Learned estimates of DFT results for materials that may not exist:

We ran ML-RPBE on the (11-2) facet of Ga3AlO3 (gallium aluminum oxide) (space group P21/c) and found that its adsorption energy of OH by RPBE is -0.67 eV.
When the ZrP2O7(10-4) surface (space group C2/m) is calculated with an ML model of the study of adsorption in HSE06+D4 (starting from r2SCAN's structures), the adsorption energy of OH by HSE06+D4 is 1.86 eV.
We ran an ML model of the study of adsorption in HSE06 (starting from r2SCAN's structures) on the (111) facet of SmTa26C27 (samarium tantalum carbide) (space group Fm-3m) and found that its adsorption energy of H by HSE06 is -1.01 eV.
We ran ML-r²SCAN on the (001) facet of Ra3Ru2O7 (radium ruthenium oxide) (space group I4/mmm) and found that its adsorption energy of O by r2SCAN is 2.26 eV.
We ran ML-r²SCAN on the V7SbPd16(001) surface (space group I4/mmm) and found that its adsorption energy of O by r2SCAN is 1.23 eV.
We ran ML-r²SCAN on the (100) surface of Y3ZrAs4 (space group Cmmm) and found that its adsorption energy of F by r2SCAN is -1.60 eV.
When the (101) facet of Ti-Fe-Hf compound TiFeHf (space group Pnma) is calculated with ML-r²SCAN, the adsorption energy of H by r2SCAN is -1.15 eV.
When the Ba4Sr5Al2Cu2Au2(111) surface (space group P2/m) is calculated with ML-r²SCAN, the adsorption energy of O by r2SCAN is -2.64 eV.